Output of a DFT surrogate for real and hypothetical materials (not calculations)

| formula | symmetry | system | theory | remark | result |
|---|---|---|---|---|---|
| triclinic BaSr₂CrF₈ | #2 | - | ML-r²SCAN+U | - | incompressibility 59 GPa |
| N2Sn2ICl | Pbca | - | ML-HSE06+D3 | - | ΔEf -0.25 eV atom⁻¹ |
| Cu(001) on a ZrSi₂(001) substrate | - | - | ML-r²SCAN+rVV10 | this method failed a lab check | work of separation 3.03 J/m2 |
| orthorhombic Sr₂MgAs₂ | #36 | Hᵢ defect, in the growth that favours it most | ML-r²SCAN+rVV10 with HSE06 band edges | further charges may be stable | defect formation energy with EF halfway between the VBM and CBM 1.31 eV |
| trigonal RbTaV₂O₈ | #162 | - | ML-G0W0 with spin-orbit coupling | - | estimated bandgap energy 4.91 eV |
| orthorhombic Nd₃SbTe₂ | #71 | - | ML-r²SCAN | - | shear modulus 31.0 GPa |
| Mg2Be3Te5 | P21 | - | ML-r²SCAN+rVV10 | - | estimated bandgap energy 2.78 eV |
| monoclinic AgCa₂Br₅(201̄) | #5 | - | ML-r²SCAN+rVV10 | - | surface energy σ 0.27 J/m2 |
| a-Al₂O₃–TiO₂–SiO₂ (55 mol% Al₂O₃, 24.8 mol% TiO₂, 20.2 mol% SiO₂) | - | - | ML-r²SCAN with HSE06's shift | a learned potential made the glass; this method failed a lab check | estimated optical band gap (Tauc) 4.38 eV |
| monoclinic Zn₂Ge₃O₈(221̄) | #9 | - | ML-r²SCAN | - | surface energy σ 1.18 J/m2 |
| stack of two AgNH₃Br monolayers | - | - | ML-r²SCAN+rVV10 | this method failed a lab check | work of separation 0.325 J/m2 |
| A15 Nb₃Au(100)/hexagonal MoS₂(0001) | - | - | ML-r²SCAN+rVV10 with HSE06 band edges | this method failed a lab check | φBn 0.64 eV |
| film of monoclinic SrSiO₃(111̄) on α-W(110) | - | - | ML-r²SCAN+rVV10 | this method failed a lab check | work of separation 1.29 J/m2 |
| amorphous La37Si36Ti24N3 oxide | - | - | ML-r²SCAN | a learned potential made the glass | ε(0) 15.9 |
| K2TlBi2F10 | P4/m | - | ML-GW (G0W0@HSE06) | - | estimated bandgap energy 5.15 eV |
| monoclinic Sr₃SbAs | #14 | Si_As defect | ML-r²SCAN with HSE06 band edges | further charges may be stable | donor level (+/0) above Ev 0.20 eV |
| hexagonal Co₂₁Zn₆Al₂₅Th₂ | #189 | neutral V_Co defect, Co-rich | ML-r²SCAN | - | ΔEf 0.38 eV |
| Ag(111) on ZrSi2(001) (C49 structure) | - | - | ML-r²SCAN+rVV10 | this method failed a lab check | work of separation 2.02 J/m2 |
| Sr2Ag3In2 | C2/m | - | ML-r²SCAN | - | shear modulus 17.3 GPa |
| trigonal HfMnB₄(101̄0) | #164 | - | ML-r²SCAN | - | vacuum work function 4.09 eV |
| Bi in W at 700 K | - | - | ML-r²SCAN | - | intergranular segregation free energy -2.32 eV |
| amorphous Si69Pt31 oxide | - | - | ML-r²SCAN+rVV10 | a learned potential made the glass | density (d) 3.78 g cm⁻³ |
| orthorhombic Rb₃AgHg₃I₃Cl₇ | #42 | - | ML-r²SCAN+rVV10 | - | hole effective mass 1.32 m_e |
| monoclinic Cd₆SnP₂Se₆S₆ | #11 | neutral V_Se defect, Se-rich | ML-r²SCAN+rVV10 | - | ΔEf 1.27 eV |